Estimated by a model fitted to DFT

tetragonal LaOF (001) on top of sillenite Bi12SiO20 (110) | ML-predicted r2SCAN+rVV10 | interface separation energy: 0.79 J/m^2
cubic LaSn3 (100) on top of orthorhombic Pb3O4 (100) | ML-predicted r2SCAN+rVV10 (remark: this method failed a lab check: work of separation) | interface separation energy: 2.54 J/m^2
tetragonal NbAs (001) on top of cubic TiNiSn (110) | ML-predicted r2SCAN+rVV10 (remark: this method failed a lab check: work of separation) | interface separation energy: 3.64 J/m^2
cubic HoTe (100) on top of face-centered cubic Ni (111) | ML-predicted r2SCAN+rVV10 | interface separation energy: 2.31 J/m^2
hexagonal YGa2 (0001) on top of trigonal MgI2 (0001) | ML-predicted r2SCAN+rVV10 (remark: this method failed a lab check: work of separation) | interface separation energy: 0.5 J/m^2
tetragonal ZrS (001) on top of orthorhombic Co2Si (100) | ML-predicted r2SCAN+rVV10 | interface separation energy: 2.97 J/m^2
I-43m Ca4Al6O13(100) on Fm-3m KCl(100) | ML-predicted r2SCAN+rVV10 | interface separation energy: 0.63 J/m^2
hexagonal Pd2Si (10-10) on top of rhombohedral Bi2Se3 (0001) | ML-predicted r2SCAN+rVV10 (remark: this method failed a lab check: work of separation) | interface separation energy: 0.82 J/m^2
hexagonal NbN (10-12) on top of tetragonal V8N (100) | ML-predicted r2SCAN+rVV10 | interface separation energy: 5.15 J/m^2
tetragonal Sr2TiO4 (001) on top of proustite Ag3AsS3 (11-20) | ML-predicted r2SCAN+rVV10 | interface separation energy: 0.62 J/m^2
L12 ThRh3 (100) on top of tetragonal Sn (110) | ML-predicted r2SCAN+rVV10 | interface separation energy: 3.91 J/m^2
Hf (0001)/V-ended V2AlC (0001) (211 MAX type) | ML-predicted r2SCAN+rVV10 (remark: this method has passed no lab check, and failed one on pairs that react) | work of interfacial separation per unit area: 4.46 J/m^2